{"formula": "Li5Mn6O12", "sg": "P1", "xc": "ML-DFT (r2SCAN)", "electron effective mass [m_e]": 5.4}
{"formula": "Cu2O3Si", "sg": "P1", "xc": "ML-DFT (r2SCAN)", "electron effective mass [m_e]": 0.87}
{"formula": "Sr3CuO4", "sg": "Pmma", "xc": "ML-HSE06 with spin-orbit coupling where it matters, over all directions", "electron effective mass [m_e]": 2.49}
{"formula": "BrCuF3Rb2", "sg": "P-1", "xc": "ML-r2SCAN+rVV10", "electron effective mass [m_e]": 17.7}